Estimates, from a fitted model

For each compound: ML-estimated band gap [eV]; ML-estimated high-frequency dielectric constant; ML-estimated formation enthalpy [eV/atom]
CsO₉S₂Sb = 4.47 2.6 -1.69
LiBi₂Sb₃S₃O₂₀ = 3.68 3.6 -1.57
cesium tantalum silver selenide Cs₂TaAgSe₄ = 2.29 4.4 -1.05
SiBi₀.₉₈Sb₀.₀₂Te₃ = 0.27 17 -0.20
As₂Te₀.₆Se₂.₄ = 1.14 23 -0.12
Br₀.₈F₀.₂Cl = 2.58 4.0 -0.22
CaZnAs₂O₇ = 4.71 3.2 -1.99
gallium mercury chloride GaHgCl₆ = 3.55 3.1 -1.02
CaIr0.9Sn0.1O3 = 0.33 9 -1.98
Mn₂SnTe₂S₂ = 1.15 10 -0.60
Zn₄P₂Br₃ = 2.52 5.5 -0.78
Cu₂ZnSnS₀.₃Se₃.₇ (I4̄, #82) = 1.02 9 -0.50
SiGe₀.₀₅B₂.₉₅ = 2.01 10 -0.08
tungsten hafnium oxide WHfO₅ = 3.65 4.1 -2.86
potassium zinc bromide KZnBr₃ = 4.90 3.0 -1.53
C₀.₆₀₃Be₀.₀₆₇Se₂ = 1.96 5.8 0.21